Surrogate-model predictions

## β-SiC, first-neighbour pair formed by an extra Ni atom between lattice sites and one Al atom in place of a host C atom
ML-estimated HSE06 results
complex binding energy, Al_C(0) + Ni_i(0) → Al_C–Ni_i(0): 1.07 eV